Q: What does ML-r2SCAN shifted to the HSE06 gap + spin-orbit coupling give for monoclinic BiGa2BO6 in C2/c?
A: The estimated absorption onset relative to the band gap is 0.194 eV.

Q: What does ML-r2SCAN shifted to the HSE06 gap give for LiCd2IO6 in R-3?
A: The estimated absorption onset relative to the band gap is 0.772 eV.